# ML estimates

* a-AlSiHfYON (15.1 at.% Al, 14.3 at.% Si, 5 at.% Hf, 4.2 at.% Y, 49.1 at.% O and 12.3 at.% N): ML-DFT (r2SCAN) (remark: a learned potential made the glass) formation energy -2.71 eV/atom
* amorphous Ta36Mg35As29 oxide: ML-DFT (r2SCAN) (remark: a learned potential made the glass) formation energy -2.68 eV/atom
* non-crystalline Si₀.₄₂La₀.₃₆Al₀.₂₂O₁.₀₄N₀.₄₅: ML-DFT (r2SCAN) (remark: a learned potential made the glass) formation energy -2.68 eV/atom
* non-crystalline Se₅₄Ge₂₄Si₂₂: ML-r2SCAN+D3 (remark: a learned potential made the glass) formation energy -0.21 eV/atom
* non-crystalline Ge₆₈S₂₁Ga₁₁: ML-r2SCAN+D3 (remark: a learned potential made the glass) formation energy -0.17 eV/atom
* non-crystalline Ge₃₅S₃₅Sb₁₅Se₁₅: ML-r2SCAN+D3 (remark: a learned potential made the glass) formation energy -0.13 eV/atom
* amorphous As42Ga6Se40Te12: ML-r2SCAN+D3 (remark: a learned potential made the glass) formation energy -0.05 eV/atom
* non-crystalline S₇₆Sb₁₄Ga₁₀: ML-r2SCAN+D3 (remark: a learned potential made the glass) formation energy -0.16 eV/atom
* amorphous As24Ga12Se64: ML-r2SCAN+D3 (remark: a learned potential made the glass) formation energy -0.17 eV/atom
* amorphous Ge85Ti15 oxynitride with 9% N: ML-DFT (r2SCAN) (remark: a learned potential made the glass) formation energy -2.09 eV/atom
* non-crystalline As₃₀Ge₂₉Se₂₈Te₁₃: ML-r2SCAN+D3 (remark: a learned potential made the glass) formation energy 0.00 eV/atom
* non-crystalline Te₇₂As₁₅Ge₁₃: ML-r2SCAN+D3 (remark: a learned potential made the glass) formation energy 0.10 eV/atom
* non-crystalline Se₅₄Ge₂₅Te₂₁: ML-r2SCAN+D3 (remark: a learned potential made the glass) formation energy -0.10 eV/atom
* non-crystalline MgO–Ta₂O₅–Sc₂O₃ (81 mol% MgO, 14.9 mol% Ta₂O₅, 4.2 mol% Sc₂O₃): ML-DFT (r2SCAN) (remark: a learned potential made the glass) formation energy -2.94 eV/atom
* amorphous Ta48Y34Ti11Si7 oxide: ML-DFT (r2SCAN) (remark: a learned potential made the glass) formation energy -3.18 eV/atom
* non-crystalline SiO₂-Ta₂O₅ (molar ratio 88.3:11.7): ML-DFT (r2SCAN) (remark: a learned potential made the glass) formation energy -2.93 eV/atom